Estimates, from a fitted model

Columns: ML-estimated bandgap [electron volts]; ML-estimated incompressibility [GPa]; ML-estimated formation enthalpy [eV atom⁻¹]; ML-estimated highest zone-centre phonon frequency [cm⁻¹]
Rb2BiAgCl6: 2.67, 26.8, -1.48, 276
CuBiSe0.46S0.54O: 0.94, 87, -0.76, 451
Sr0.25Ba0.75Ru2O6: 0.30, 91, -1.57, 676
LiGd0.1Dy0.9Se2: 2.61, 44.4, -1.89, 251
Tm2O2Si0.04C0.96N2: 4.67, 136, -2.39, 2006
Bi3BS3F6: 2.41, 31.8, -1.79, 904
K0.59Cs0.41Cl: 8.23, 17.1, -2.28, 153
Y2NiMn0.5V0.5O6: 1.70, 170, -2.94, 715
Ce4O7: 3.26, 183, -3.84, 433
Al0.24Ga0.76P: 2.34, 87, -0.58, 431
K9Ga3As8O29 (P-3c1): 4.67, 41.0, -1.90, 942
C0.1Fe0.9N: 0.76, 171, -0.15, 999
CrS2 (P-3m1): 0.76, 51, -0.77, 391
K4V4GeSe12: 0.84, 20.9, -0.93, 370
Ba0.02Mg0.98TeAs: 1.23, 37.1, -0.66, 295
Ba0.24Ge0.76Se: 1.58, 32.4, -0.75, 233
Rb3In3Si7S20: 3.14, 24.0, -1.00, 610
Mo0.0049Ga0.026Ge0.969W0.0001O2 (P4_2/mnm): 4.57, 248, -1.99, 883
Nd3Mg0.5SiSe6.75S0.25 (P6_3): 2.05, 59, -1.71, 425
Mg3SnC2N6: 3.75, 96, -0.64, 1971
BaCr2S3.6O0.4: 1.37, 71, -1.50, 472
Te3Bi1.33Sb0.67: 0.15, 37.1, -0.15, 147
Sr3FeZnS6: 1.51, 57, -1.68, 380
CsSrErO3: 5.09, 83, -3.06, 512